Estimated by a model fitted to DFT

Within ML-predicted HSE06, C on the Al site adjacent to an interstitial N atom (C_Al–N_i) in sapphire (Al2O3) is found to have a pairing energy (positive means attraction) for neutral defects of 4.45 eV.
Li on the Al site adjacent to an interstitial C atom (Li_Al–C_i) in AlN was studied in surrogate HSE06 (remark: shallow levels aren't counted), where its (+3/+2) CTL above the VBM equals 0.72 eV.
An interstitial Cu atom adjacent to an interstitial F atom (Cu_i–F_i) in AlAs was studied in ML-estimated HSE06, where its pairing energy (positive means attraction) for Cu_i^{+1} + F_i^{+1} ⇌ (Cu_i-F_i)^{+2} equals -0.16 eV.
Within ML-predicted HSE06, Sb on the Si site adjacent to the Hf vacancy (Sb_Si–V_Hf) in HfSiO4 (I4_1/amd, no. 141) (remark: shallow levels aren't counted) is found to have a (−1/−3) CTL above the VBM of 1.93 eV.
Mo on the Ga site adjacent to an interstitial Co atom (Mo_Ga–Co_i) in β-Ga2O3 (C2/m, no. 12) was studied in surrogate HSE06, where its pairing energy (positive means attraction) for Mo_Ga^{+1} + Co_i^{+2} ⇌ (Mo_Ga-Co_i)^{+3} equals -0.86 eV.
Within ML-predicted HSE06, an interstitial C atom adjacent to an interstitial F atom (C_i–F_i) in GaN is found to have a pairing energy (positive means attraction) for C_i^{0} + F_i^{-1} ⇌ (C_i-F_i)^{-1} of 0.94 eV.
Ag on Hf's site next to Ti on Hf's site in monoclinic HfO2 (P21/c) was studied in ML-HSE06, where its pairing energy (positive means attraction) for Ag_Hf^{0} + Ti_Hf^{0} ⇌ (Ag_Hf-Ti_Hf)^{0} equals 0.32 eV.
Within ML-HSE06, Al_i migration in InP (q=+3) is found to have a migration barrier of 1.51 eV.
Ni_i migration in MgO (q=+1) was studied in estimated HSE06, where its migration barrier equals 0.29 eV.
Sb on the Sc site adjacent to an interstitial Co atom (Sb_Sc–Co_i) in cubic Sc2O3 (Ia-3, no. 206) was studied in ML-HSE06, where its pairing energy (positive means attraction) for Sb_Sc^{+2} + Co_i^{+2} ⇌ (Sb_Sc-Co_i)^{+4} equals -1.07 eV.
Within ML-estimated HSE06, Sb_i migration in cuprite Cu2O (q=+5) is found to have a migration barrier of 1.47 eV.
Within ML-predicted HSE06, Be on the Ga site adjacent to an interstitial Cl atom (Be_Ga–Cl_i) in GaAs (remark: shallow levels aren't counted) is found to have a (−1/−2) CTL above the VBM of 1.16 eV.